Estimates for ideal, clean interfaces

Cmcm NiB(010) on P4/nmm InBi(001) by ML-r2SCAN+rVV10 -> work of separation (WoS) 1 J/m^2
TiTe2 (0001) on top of DyCl3 (021) by ML-r2SCAN+rVV10 (remark: this method failed a lab check: work of separation) -> work of separation (WoS) 0.14 J/m^2
RuO2 (101) on top of CaCN2 (01-12) by ML-r2SCAN+rVV10 (remark: this method failed a lab check: work of separation) -> work of separation (WoS) 0.96 J/m^2
Co2MnSi (111) on top of Ta (111) by ML-r2SCAN+rVV10 -> work of separation (WoS) 4.91 J/m^2